Task: estimate the ML-r²SCAN result for Sr3Ni7Pd2 (space group R-3m).
Answer: resistivity times mean free path along best axis 18.6 ×10⁻¹⁶ Ω m²

Q: What does ML-r²SCAN give for BaRh2InGe (space group P-42m)?
A: The resistivity times mean free path along best axis is 15.4 ×10⁻¹⁶ Ω m².

Task: estimate the ML-r²SCAN result for Pd3Au2Bi (space group Cmmm).
Answer: resistivity times mean free path along best axis 13.1 ×10⁻¹⁶ Ω m²

Task: estimate the ML-r²SCAN result for La2Tc4GeAs3 (space group P-4m2).
Answer: resistivity times mean free path along best axis 13.0 ×10⁻¹⁶ Ω m²

Q: What does ML-r2SCAN+rVV10 give for Ca2YZrIr4 (space group P2/m)?
A: The resistivity times mean free path along best axis is 12.1 ×10⁻¹⁶ Ω m².

Q: What does ML-r²SCAN give for Rh2PdSi (space group Cmcm)?
A: The resistivity times mean free path along best axis is 7.8 ×10⁻¹⁶ Ω m².

Q: What does ML-r²SCAN give for La17Ag2Pd7N15 (space group I4/mmm)?
A: The resistivity times mean free path along best axis is 28.8 ×10⁻¹⁶ Ω m².

Task: estimate the ML-r²SCAN result for Y2Ni3ZnO4 (space group P-4m2).
Answer: resistivity times mean free path along best axis 22.0 ×10⁻¹⁶ Ω m²

Task: estimate the ML-r²SCAN result for In3Ta2Cu3 (space group P63/mcm).
Answer: resistivity times mean free path along best axis 19.5 ×10⁻¹⁶ Ω m²

Q: What does ML-r2SCAN+rVV10 give for Y33Te4Rh7Se7S15 (space group Pm)?
A: The resistivity times mean free path along best axis is 27.9 ×10⁻¹⁶ Ω m².

Q: What does ML-r²SCAN give for MgHf2TiHo4 (space group Imma)?
A: The resistivity times mean free path along best axis is 25.4 ×10⁻¹⁶ Ω m².

Task: estimate the ML-r2SCAN+rVV10 result for La4Sb2PN2 (space group C2/m).
Answer: resistivity times mean free path along best axis 27.5 ×10⁻¹⁶ Ω m²

Q: What does ML-r²SCAN give for ScCo2Al (space group Pmma)?
A: The resistivity times mean free path along best axis is 14.0 ×10⁻¹⁶ Ω m².

Q: What does ML-r²SCAN give for BaMg6 (space group P4/nbm)?
A: The resistivity times mean free path along best axis is 17.4 ×10⁻¹⁶ Ω m².

Task: estimate the ML-r²SCAN result for Mg2Pt7 (space group P-31m).
Answer: resistivity times mean free path along best axis 9.4 ×10⁻¹⁶ Ω m²

Q: What does ML-r²SCAN give for BaCo3Ge2 (space group P6/mmm)?
A: The resistivity times mean free path along best axis is 12.9 ×10⁻¹⁶ Ω m².

Task: estimate the ML-r2SCAN+rVV10 result for LaTe2 (space group Immm).
Answer: resistivity times mean free path along best axis 16.3 ×10⁻¹⁶ Ω m²

Q: What does ML-r²SCAN give for MgCa2Cu9 (space group P4/mmm)?
A: The resistivity times mean free path along best axis is 10.6 ×10⁻¹⁶ Ω m².

Q: What does ML-r²SCAN give for CrCo4B2W3 (space group P3m1)?
A: The resistivity times mean free path along best axis is 20.0 ×10⁻¹⁶ Ω m².

Task: estimate the ML-r²SCAN result for BaCeCuS4 (space group P21/m).
Answer: resistivity times mean free path along best axis 23.2 ×10⁻¹⁶ Ω m²

Q: What does ML-r²SCAN give for MgGa6 (space group P4/mmm)?
A: The resistivity times mean free path along best axis is 9.3 ×10⁻¹⁶ Ω m².

Q: What does ML-r²SCAN give for Sc6Ti18Ir4Pd3Rh (space group Cm)?
A: The resistivity times mean free path along best axis is 16.1 ×10⁻¹⁶ Ω m².

Task: estimate the ML-r²SCAN result for La10Y3Mg2Ag30 (space group P-31m).
Answer: resistivity times mean free path along best axis 20.3 ×10⁻¹⁶ Ω m²

Task: estimate the ML-r²SCAN result for Pr2ZrCo2O (space group Cm).
Answer: resistivity times mean free path along best axis 28.1 ×10⁻¹⁶ Ω m²

Q: What does ML-r²SCAN give for Ba2Pt3Sn4 (space group C2/m)?
A: The resistivity times mean free path along best axis is 19.9 ×10⁻¹⁶ Ω m².

Q: What does ML-r²SCAN give for V2MoPd9 (space group P4/mmm)?
A: The resistivity times mean free path along best axis is 13.9 ×10⁻¹⁶ Ω m².

Q: What does ML-r2SCAN+rVV10 give for Ac2NiTe7 (space group P-6)?
A: The resistivity times mean free path along best axis is 19.6 ×10⁻¹⁶ Ω m².

Task: estimate the ML-r²SCAN result for ScPdGe (space group P-62m).
Answer: resistivity times mean free path along best axis 10.0 ×10⁻¹⁶ Ω m²

Task: estimate the ML-r²SCAN result for Ta6Fe5Rh (space group Immm).
Answer: resistivity times mean free path along best axis 11.4 ×10⁻¹⁶ Ω m²

Task: estimate the ML-r²SCAN result for Sr5Cu5Zn2 (space group C2/m).
Answer: resistivity times mean free path along best axis 17.6 ×10⁻¹⁶ Ω m²

Task: estimate the ML-r2SCAN+rVV10 result for Rh2VTe6 (space group C2/m).
Answer: resistivity times mean free path along best axis 30.4 ×10⁻¹⁶ Ω m²

Q: What does ML-r²SCAN give for CaY2SnC (space group P4/mmm)?
A: The resistivity times mean free path along best axis is 115 ×10⁻¹⁶ Ω m².